According to ML-r2SCAN meta-GGA, Ca16AuTi15O48 (calcium gold titanium oxide) in No. 2 has a mean electron effective mass of 2.72 electron masses. According to ML-r2SCAN+rVV10, a (104) slab of BaNiTe2 (barium nickel telluride) in No. 129 has a surface energy of 0.48 J/m². At the ML-r2SCAN+rVV10 with HSE06 band edges level, CuPd(110) on LaInO3(100) (orthorhombic perovskite structure) shows an electron barrier of 1.91 eV. According to ML-r2SCAN meta-GGA, a (01-18) slab of LiYbPb intermetallic in No. 160 has a surface energy of 0.79 J/m².